compound; space group; functional; 589 nm birefringence
monoclinic C4H6TlN3O5; Cm, no. 8; ML-r²SCAN+rVV10 shifted to the HSE06 gap; 0.192
triclinic AcFe2Si3Bi2O14; P-1, no. 2; ML-r²SCAN+U shifted to the HSE06 gap; 0.235
trigonal Pd2ZrO6; P-31m, no. 162; ML-r²SCAN shifted to the HSE06 gap; 0.191
hexagonal Nd3CuSiS7; P6_3, no. 173; ML-r²SCAN shifted to the HSE06 gap; 0.080